TaW6Pt [C2] by ML-r2SCAN, quasi-harmonic to first order => α_V/3 at 300 K (r2SCAN) 5.1 10⁻⁶/K
K2Nb4O11 [P-1] by ML-r2SCAN meta-GGA => orientation-averaged linear expansion coefficient α(300 K) 8.1 10⁻⁶/K